Machine-learning estimates, not calculations

{"formula": "Fm-3m HoTe(100) on Pm-3m CoAl(100)", "xc": "estimated r2SCAN+rVV10", "work per unit area to separate the interface into two free surfaces [J/m²]": 2.95}
{"formula": "CrB-type TaB(010) covered by hexagonal ScB₂(101̄1)", "xc": "estimated r2SCAN+rVV10", "work per unit area to separate the interface into two free surfaces [J/m²]": 4.57}
{"formula": "rhombohedral Fe₂O₃(011̄2) covered by A15 W(110)", "xc": "estimated r2SCAN+rVV10", "remark": "this method failed a lab check: work of separation", "work per unit area to separate the interface into two free surfaces [J/m²]": 2.77}
{"formula": "monoclinic SrBiO₃(101̄) covered by cubic NbRuSb(110)", "xc": "estimated r2SCAN+rVV10", "work per unit area to separate the interface into two free surfaces [J/m²]": 3.5}
{"formula": "chalcopyrite AgAlTe₂(101) covered by cubic SiC₂N₄(110)", "xc": "estimated r2SCAN+rVV10", "work per unit area to separate the interface into two free surfaces [J/m²]": 0.54}
{"formula": "tetragonal RbAgO(101) covered by monoclinic MoO₂(010)", "xc": "estimated r2SCAN+rVV10", "remark": "this method failed a lab check: work of separation", "work per unit area to separate the interface into two free surfaces [J/m²]": 0.45}
{"formula": "orthorhombic YF₃(101) covered by tetragonal Ti₄O₅(101)", "xc": "estimated r2SCAN+rVV10", "remark": "this method failed a lab check: work of separation", "work per unit area to separate the interface into two free surfaces [J/m²]": 1.43}
{"formula": "tetragonal SrO₂(001) covered by monoclinic BiVO₄(010)", "xc": "estimated r2SCAN+rVV10", "work per unit area to separate the interface into two free surfaces [J/m²]": 0.79}
{"formula": "hexagonal CdS(112̄0) covered by scheelite ZrGeO₄(001)", "xc": "estimated r2SCAN+rVV10", "work per unit area to separate the interface into two free surfaces [J/m²]": 0.81}
{"formula": "body-centered cubic Mo(110) covered by CaCu5-type ThIr₅(112̄1)", "xc": "estimated r2SCAN+rVV10", "work per unit area to separate the interface into two free surfaces [J/m²]": 4.97}
{"formula": "cubic SrTe(100) covered by trigonal Ag₂F(101̄0)", "xc": "estimated r2SCAN+rVV10", "remark": "this method failed a lab check: work of separation", "work per unit area to separate the interface into two free surfaces [J/m²]": 1.2}
{"formula": "P63/mmc Cr2AlC(10-10) on Fm-3m PbSe(110)", "xc": "estimated r2SCAN+rVV10", "remark": "this method failed a lab check: work of separation", "work per unit area to separate the interface into two free surfaces [J/m²]": 1.01}
{"formula": "cubic LaRh₂(100) covered by orthorhombic Cu₃Ge(001)", "xc": "estimated r2SCAN+rVV10", "work per unit area to separate the interface into two free surfaces [J/m²]": 2.9}
{"formula": "face-centered cubic Au(111) covered by hexagonal Mo₂GaC(0001)", "xc": "estimated r2SCAN+rVV10", "work per unit area to separate the interface into two free surfaces [J/m²]": 3.72}
{"formula": "tetragonal Ti₅Te₄(110) covered by hexagonal Hf(101̄1)", "xc": "estimated r2SCAN+rVV10", "work per unit area to separate the interface into two free surfaces [J/m²]": 2.27}
{"formula": "trigonal Mg₃Sb₂(011̄1) covered by tetragonal AgYTe₂(101)", "xc": "estimated r2SCAN+rVV10", "work per unit area to separate the interface into two free surfaces [J/m²]": 0.46}
{"formula": "Fd-3m LaNi2(100) on P21 HfZrO4(001) [ferroelectric hafnia (100)]", "xc": "estimated r2SCAN+rVV10", "remark": "this method failed a lab check: work of separation", "work per unit area to separate the interface into two free surfaces [J/m²]": 2.13}
{"formula": "P63/mmc PtSn(10-10) on Pmc21 AlInN2(010) [wurtzite (10-10)]", "xc": "estimated r2SCAN+rVV10", "remark": "this method failed a lab check: work of separation", "work per unit area to separate the interface into two free surfaces [J/m²]": 2.08}
{"formula": "P4/mmm NbIr(110) on I41/amd YSi2(001)", "xc": "estimated r2SCAN+rVV10", "work per unit area to separate the interface into two free surfaces [J/m²]": 5.2}
{"formula": "orthorhombic YBO₃(100) covered by tetragonal BPO₄(100)", "xc": "estimated r2SCAN+rVV10", "work per unit area to separate the interface into two free surfaces [J/m²]": 0.85}
{"formula": "Fm-3m ScS(100) on Fm-3m BaTe(100)", "xc": "estimated r2SCAN+rVV10", "remark": "this method failed a lab check: work of separation", "work per unit area to separate the interface into two free surfaces [J/m²]": 0.35}
{"formula": "R-3m PtCoO2(01-12) on P63/mmc CrSb(10-10)", "xc": "estimated r2SCAN+rVV10", "work per unit area to separate the interface into two free surfaces [J/m²]": 1.98}
{"formula": "Ni(111)/Mo-terminated SrMoO₃(001)", "xc": "estimated r2SCAN+rVV10", "remark": "this method has passed no lab check, and failed one on pairs that react", "reversible work per unit area to separate the interface into two free surfaces [J/m²]": 2.48}
{"formula": "Fm-3m VH2(110) on Ia-3 In2O3(110)", "xc": "estimated r2SCAN+rVV10", "remark": "this method failed a lab check: work of separation", "work per unit area to separate the interface into two free surfaces [J/m²]": 2.36}